Values estimated by a neural network for possibly hypothetical materials

cubic InAs in F4̄3m, vacant In site, in the growth that favours it most; ML-r²SCAN+rVV10 with HSE06 band edges (remark: further charges may be stable); formation energy for EF in the middle of the band gap: 2.31 eV
triclinic Hf₂ON₂ in P1, Ag at an interstitial site; an ML model of the study of a defect (r²SCAN, against HSE06's band edges) (remark: further charges may be stable); E_form (mid-gap Fermi level, growth conditions favoring the defect): 4.22 eV
rhombohedral In₄CdP₄Se in R3m, N at the Se position, in the growth that favours it most; ML-r²SCAN+rVV10 with HSE06 band edges (remark: further charges may be stable); formation energy for EF in the middle of the band gap: 2.21 eV
monoclinic GeP in C2/m, Mg at an interstitial site; an ML model of the study of a defect (r²SCAN+rVV10, against HSE06's band edges) (remark: further charges may be stable); E_form (mid-gap Fermi level, growth conditions favoring the defect): 2.12 eV
rhombohedral Al₁₀ZnO₁₆ in R3m, In at the Zn position, in the growth that favours it most; ML-r²SCAN with HSE06 band edges (remark: further charges may be stable); formation energy for EF in the middle of the band gap: 0.43 eV
monoclinic Ga₂CaO₄, Ag at the Ca position; an ML model of the study of a defect (r²SCAN, against HSE06's band edges) (remark: further charges may be stable); E_form (mid-gap Fermi level, growth conditions favoring the defect): 1.59 eV
rhombohedral LiSbF₆ in R3̄, vanadium at the Sb position, in the growth that favours it most; ML-r²SCAN with HSE06 band edges (remark: further charges may be stable); formation energy for EF in the middle of the band gap: 0.39 eV
tetragonal ordered AgAl₀.₅Ga₀.₅Te₂ in I4̄, Mg at the Al position, in the growth that favours it most; ML-r²SCAN+rVV10 with HSE06 band edges (remark: further charges may be stable); formation energy for EF in the middle of the band gap: 0.08 eV
monoclinic ReTiO₄ in P2/c, vacant O site, in the growth that favours it most; ML-r²SCAN with HSE06 band edges (remark: further charges may be stable); formation energy for EF in the middle of the band gap: 2.36 eV
hexagonal AlCdGd₃S₇ in P6₃, Al-on-Cd antisite defect, in the growth that favours it most; ML-r²SCAN with HSE06 band edges (remark: further charges may be stable); formation energy for EF in the middle of the band gap: 0.20 eV
SiS2 in Ibam, interstitial H; an ML model of the study of a defect (r²SCAN+rVV10, against HSE06's band edges) (remark: further charges may be stable); E_form (mid-gap Fermi level, growth conditions favoring the defect): 2.14 eV
In2SbP in P-4m2, P on In's site, in the growth that favours it most; ML-r²SCAN+rVV10 with HSE06 band edges (remark: further charges may be stable); formation energy for EF in the middle of the band gap: 1.69 eV
SrAl2S4 in Fddd, F on S's site, in the growth that favours it most; ML-r²SCAN with HSE06 band edges (remark: further charges may be stable); formation energy for EF in the middle of the band gap: 1.13 eV
olivine-type Ca₂SiSe₄, Cl at the Se position, in the growth that favours it most; ML-r²SCAN+rVV10 with HSE06 band edges (remark: further charges may be stable); formation energy for EF in the middle of the band gap: 1.18 eV
cubic Si₃N₄ in Fd3̄m, O at the N position, in the growth that favours it most; ML-r²SCAN with HSE06 band edges (remark: further charges may be stable); formation energy for EF in the middle of the band gap: 0.43 eV
monoclinic Ga₁₄Sr₁₁O₃₂ in C2, vacant O site, in the growth that favours it most; ML-r²SCAN with HSE06 band edges (remark: further charges may be stable); formation energy for EF in the middle of the band gap: -0.12 eV
hexagonal Sn₃Mg₂O₈ in P6₃mc, H at an interstitial site; an ML model of the study of a defect (r²SCAN, against HSE06's band edges) (remark: further charges may be stable); E_form (mid-gap Fermi level, growth conditions favoring the defect): -0.55 eV
cubic Bi₁₂GeO₂₀ in I23, Cu at the Bi position; an ML model of the study of a defect (r²SCAN, against HSE06's band edges) (remark: further charges may be stable); E_form (mid-gap Fermi level, growth conditions favoring the defect): 1.28 eV
orthorhombic In₂SrS₄ in Fddd, H at an interstitial site, in the growth that favours it most; ML-r²SCAN+rVV10 with HSE06 band edges (remark: further charges may be stable); formation energy for EF in the middle of the band gap: 1.30 eV
orthorhombic ZrO₂ in Pca2₁, F at the O position, in the growth that favours it most; ML-r²SCAN with HSE06 band edges (remark: further charges may be stable); formation energy for EF in the middle of the band gap: -1.55 eV
monoclinic MoMgBaO₅ in P2₁/c, Ba self-interstitial, in the growth that favours it most; ML-r²SCAN with HSE06 band edges (remark: further charges may be stable); formation energy for EF in the middle of the band gap: 1.99 eV
trigonal SnAs₄Te₇ in P3̄m1, F at the Te position, in the growth that favours it most; ML-r²SCAN with HSE06 band edges (remark: further charges may be stable); formation energy for EF in the middle of the band gap: 1.00 eV
rhombohedral Au₃K₂CsSb₂ in R3̄m, H at an interstitial site; an ML model of the study of a defect (r²SCAN+rVV10, against HSE06's band edges) (remark: further charges may be stable); E_form (mid-gap Fermi level, growth conditions favoring the defect): 1.47 eV
Al2SbAs in I-42d, As on Sb's site, in the growth that favours it most; ML-r²SCAN+rVV10 with HSE06 band edges (remark: further charges may be stable); formation energy for EF in the middle of the band gap: 0.02 eV
monoclinic GaCs₃S₃ in C2/m, vacant Cs site, in the growth that favours it most; ML-r²SCAN with HSE06 band edges (remark: further charges may be stable); formation energy for EF in the middle of the band gap: 0.17 eV
tetragonal AlGaSrS₄ in P4/nbm, Li at the Sr position, in the growth that favours it most; ML-r²SCAN with HSE06 band edges (remark: further charges may be stable); formation energy for EF in the middle of the band gap: 0.59 eV
tetragonal NbGaO₄ in I4̄, Nb self-interstitial, in the growth that favours it most; ML-r²SCAN with HSE06 band edges (remark: further charges may be stable); formation energy for EF in the middle of the band gap: 3.30 eV
tetragonal ZnGeAs₂ in I4̄2d, B at the Ge position, in the growth that favours it most; ML-r²SCAN with HSE06 band edges (remark: further charges may be stable); formation energy for EF in the middle of the band gap: 0.65 eV
orthorhombic TiGaAsO₆ in Pna2₁, Ga self-interstitial, in the growth that favours it most; ML-r²SCAN with HSE06 band edges (remark: further charges may be stable); formation energy for EF in the middle of the band gap: 1.10 eV
monoclinic V₂O₉Se₂ in P2₁/c, Cl at the O position, in the growth that favours it most; ML-r²SCAN+rVV10 with HSE06 band edges (remark: further charges may be stable); formation energy for EF in the middle of the band gap: 0.73 eV
tetragonal Ba₅Sb₂OS in P4/mmm, vacant O site; an ML model of the study of a defect (r²SCAN, against HSE06's band edges) (remark: further charges may be stable); E_form (mid-gap Fermi level, growth conditions favoring the defect): -0.54 eV